Estimates, from a fitted model

For each compound: ML-estimated H_V [gigapascals]; ML-estimated formation enthalpy [eV/atom]; ML-estimated θ_D [K]; ML-estimated volume per atom [Å^3]; ML-estimated bulk modulus [GPa]
niobium oxide Nb₃O | 7.9 -1.08 397 14.86 226
copper thallium selenide Cu₂Tl₄Se₃ | 0.78 -0.29 131 25.1 28.7
lutetium nickel iridium oxide Lu₁.₉₆Ni₀.₀₄Ir₂O₇ | 12.8 -2.26 347 11.57 210
Pd-In compound PdIn₂ | 2.74 -0.48 224 20.9 92
cesium tin antimonide Cs₄SnSb₆ | 1.31 -0.45 125 44.1 14.5
Pt-Rh compound PtRh₃ (Pmmn) | 1.06 -0.02 412 14.09 269
BRh (Cmcm) | 14.2 -0.42 501 9.89 262
Sr3ZnTa2O9 (P-3m1) | 9.7 -3.14 364 12.88 149
YbFe | 1.85 -0.05 202 21.3 54
Mo₀.₆PbSe₀.₄O₃ | 2.50 -1.56 210 16.05 45.2
Y5Ge0.53Si2.47 | 5.4 -0.86 356 24.3 75
cadmium calcium fluoride Cd₀.₉₅Ca₀.₀₅F₂ | 1.64 -2.52 325 13.13 99
Sr₂LiLuSi₄C₂ | 5.8 -0.41 383 18.29 76
Ti₃C₂N | 29.9 -1.30 928 10.09 262
Sr₄CaRe₃NO₁₈ | 3.49 -2.35 310 14.03 69
CeFe2Si2 | 7.9 -0.60 398 16.06 115